Estimated by a model fitted to DFT

At the surrogate HSE06 level, Y at a site normally held by In with the F-on-O substitution as its nearest neighbour in c-In2O3 shows a fixed-charge binding energy (q = +1) of 0.1 eV.

According to ML-estimated r2SCAN, Br in interstitial configuration in charge state +1 in GaP [F-43m] (zinc-blende) has a long-range migration barrier of 1.24 eV.

At the ML-predicted r2SCAN level, interstitial Si atoms in the +2 charge state in fluorite CaF2 shows a long-range migration barrier of 1.55 eV.

At the ML-predicted HSE06 level, a single Ti atom replacing Ga directly beside a single C atom replacing Ga in wurtzite GaN [P63mc] shows a complex binding energy, C_Ga(+1) + Ti_Ga(+1) → C_Ga–Ti_Ga(+2) of 0 eV.

At the ML-estimated HSE06 level, a Sr atom occupying a Ti site beside F on the O site in anatase TiO2 [I41/amd] (remark: shallow levels aren't counted) shows a transition level above valence band (+2/+1) of 0.76 eV.

At the surrogate r2SCAN level, Pt migration by the interstitial mechanism in LaAlO3 [R-3c] (rhombohedral, charge +4) shows a migration enthalpy of 2.81 eV.

According to ML-HSE06, a La_Ce substitution paired with a Cr atom at an interstitial site in ceria (CeO2) [Fm-3m] (remark: shallow levels aren't counted) has a (+3/+2) level measured from the valence band maximum of 1.55 eV.

According to ML-HSE06, the F-on-O substitution and the Na_Si substitutional defect on neighbouring sites in α-quartz SiO2 (remark: shallow levels aren't counted) has a ε(+2/+1) − E_V of 0.39 eV.

At the ML-predicted HSE06 level, C on the Al sublattice immediately neighbouring Fe at a site normally held by Al in wurtzite AlN (remark: shallow levels aren't counted) shows a transition level above valence band (-1/-2) of 4.42 eV.

According to ML-HSE06, the Li_Hf-Sn_Hf pair in baddeleyite-type HfO2 has a binding energy (attraction positive) for Li_Hf(-3) + Sn_Hf(0) → Li_Hf–Sn_Hf(-3) of 0.17 eV.

At the estimated HSE06 level, an oxygen atom occupying a silicon site paired with phosphorus on the silicon site in Si-I shows a reaction energy gain for O_Si(0) + P_Si(+1) → O_Si–P_Si(+1) of 1.27 eV.

At the ML-HSE06 level, Cl_O + V_O complex with charge +3 in ZrSiO4 (zircon-type) shows a migration energy of 2.75 eV.

According to surrogate HSE06, Ag_Ge + V_Ge complex [-6] in GeO2 [P42/mnm] (rutile) has a kinetic barrier to long-range diffusion of 2.42 eV.

According to estimated HSE06, the 1NN complex of Ba at a site normally held by W with the Co_i defect in 2H-WS2 [P63/mmc] (remark: shallow levels aren't counted) has a ε(0/-1) − E_V of 0.38 eV.

At the estimated HSE06 level, magnesium replacing a gallium atom next to manganese substituting for indium in CuAu-I ordered InGaAs2 [P-4m2] (an ordered alloy) shows an energy gain upon Mg_Ga(-1) + Mn_In(0) → Mg_Ga–Mn_In(-1) of 0.05 eV.

According to surrogate HSE06, an interstitial Mn atom neighboring a vanadium atom occupying a Si lattice site in 4H-SiC [P63mc] (remark: shallow levels aren't counted) has a (3+/2+) charge transition level above the VBM of 0.02 eV.

At the surrogate HSE06 level, the nearest-neighbour configuration of one Ca atom in place of a host Al atom and the O interstitial in α-Al2O3 (remark: shallow levels aren't counted) shows a (-1/-3) level measured from the valence band maximum of 4.65 eV.

At the ML-r2SCAN level, interstitial Ti atoms [+2] in BAs [F-43m] (zinc-blende) shows a kinetic barrier to long-range diffusion of 2.51 eV.

At the ML-estimated HSE06 level, the Cd_In-V_In pair in charge state -4 in InP [F-43m] (zinc-blende) shows a migration barrier of 1.85 eV.

According to ML-r2SCAN, the +4 state of Nb on interstitial sites in tetragonal ZrO2 has a rate-limiting migration barrier of 2.67 eV.

According to estimated HSE06, W(Sc) diffusing via V(Sc) [0] in Sc2O3 (bixbyite) has a migration barrier of 3.38 eV.

At the ML-estimated HSE06 level, vacancy-mediated Ba_Ga (V_Ga partner), q = -4 in GaAs [F-43m] (zinc-blende) shows a migration barrier of 2.5 eV.

At the surrogate HSE06 level, an O_N substitution beside Al substituting for Si in beta-Si3N4 [P63/m] (remark: shallow levels aren't counted) shows a ε(0/-2) − E_V of 4.79 eV.

At the ML-HSE06 level, Cu on Zn's site next to Ta on Zn's site in zinc-blende ZnS [F-43m] (remark: shallow levels aren't counted) shows a E_C − ε(0/-1) of 0.11 eV.

At the ML-predicted HSE06 level, the Mg_Ga-N_O pair in crystalline InGaZnO4, with Ga and Zn ordered in rows (remark: shallow levels aren't counted) shows an energy of the -1/-2 transition above the valence band top of 2.78 eV.

According to ML-predicted HSE06, Al on Zn's site next to Fe on Zn's site in zincite (ZnO) has a complex binding energy with E_F at the valence band's top of -0.54 eV.

According to ML-estimated HSE06, B replacing a Mg atom next to a Ca_Mg substitution in rock-salt MgO has a binding energy of the neutral pair of 0.32 eV.

At the ML-estimated HSE06 level, La on Hf's site next to interstitial F in HfZrO4 [Pc] (an ordered alloy) shows a binding energy of the neutral pair of 1.5 eV.

At the ML-HSE06 level, Be on the C site paired with Be on the C site in C [Fd-3m] shows a binding energy of the 0 complex of 4.23 eV.

At the estimated HSE06 level, interstitial H and one B atom in place of a host Sr atom side by side in antiferrodistortive SrTiO3 (remark: shallow levels aren't counted) shows a (+2/0) level measured from the valence band maximum of 3.03 eV.

At the ML-estimated r2SCAN level, C-site Te with an adjacent C vacancy in TaC [Fm-3m] (rock-salt) shows a migration barrier of 6.19 eV.

At the surrogate HSE06 level, interstitial Ni directly beside the Zr_La substitutional defect in hexagonal La2O3 (remark: shallow levels aren't counted) shows a +1/-1 transition level relative to the CBM (downward) of 0.62 eV.